Estimates, from a fitted model

# ML-estimated thermal conductivity [W/(m K)]; ML-estimated volume per atom [Å³]; ML-estimated shear modulus μ [GPa]; ML-estimated Debye temperature [K]; ML-estimated Vickers hardness H_V [GPa]
SiAg₂Se₃ | 0.216, 24, 13.5, 180, 1.54
BaH₄SO₆ | 1.08, 11.4, 12.9, 290, 1.13
TiCoN | 12.3, 10.1, 148, 680, 11.3
Eu2TaI9 | 0.489, 40, 7.2, 110, 0.85
Cr(BiO2)2 | 1.63, 14.4, 39.7, 280, 4.33
CoW4H2Pb6O20 | 1.09, 14.1, 25.8, 230, 3.09
HfP₃ | 9.9, 16.8, 68, 400, 8.5
Gd₂Cd₂O₅ | 2.73, 14.7, 46.0, 320, 5.9
CsBr₀.₀₈Cl₀.₉₂ | 0.74, 36, 9.2, 170, 0.210
Ca0.51Sr0.49F2 [Fm-3m] | 4.49, 15.0, 36.9, 420, 1.59
Cs₃Sc₀.₅Lu₁.₅Cl₉ | 0.80, 31, 11.0, 180, 0.93
V₁.₁₃Se₁.₁Te₀.₉ | 2.00, 22, 19.0, 200, 2.14
ZnGeP0.4As1.6 | 5.1, 22, 41.7, 330, 7.2
Rb0.92Cs0.08Cl [Fm-3m] | 1.75, 37, 7.4, 160, 0.124
In₁.₈Cu₀.₆Se₂.₄ | 2.74, 27, 18.3, 200, 1.93
Eu3Ag2Si2S8 | 1.02, 23, 22.4, 240, 2.26
Sr₀.₃Ba₀.₇S₂ | 1.36, 27, 17.4, 220, 2.09
Nb₂Te | 7.7, 20, 48.0, 280, 4.16
Rb3AgBiIO7 | 0.62, 17.9, 22.0, 230, 2.39
Cu3SnAs7 | 2.47, 21, 34.8, 270, 4.79
Al₀.₇₂NSc₀.₂₈ [#186] | 11.7, 11.1, 94, 780, 15.1
BaC₂H₄O₆ | 1.52, 11.0, 12.7, 300, 1.80
Sr₀.₈₃Mg₀.₁₇Se | 2.74, 29, 29.2, 260, 2.08
NaTlI₂ | 0.369, 37, 7.3, 120, 0.318
Tl₉BiSe₆ [#140] | 0.360, 29, 12.7, 120, 0.88
LaNiGeO | 7.6, 17.3, 45.1, 320, 5.0
Rb2NiH2C4N4O | 1.47, 16.4, 10.7, 240, 2.20
Cd₀.₈Sr₀.₂F₂ | 1.54, 13.5, 30.3, 320, 1.86
Ta₄CoS₈ [#194] | 3.58, 17.4, 57, 300, 6.8
MgGa₂GeS₆ [#146] | 1.77, 22, 22.1, 300, 4.40
HfSbRu | 10.4, 19.7, 57, 250, 5.1